According to ML-r²SCAN + spin-orbit coupling, monoclinic Ge14H11BrN2O4S (space group P21) has a spin splitting of the conduction band of 1.2 meV.
According to ML-r²SCAN + spin-orbit coupling, Ca3Hg3S2O4 (space group P-1) has a spin splitting of the conduction band of 0.0 meV.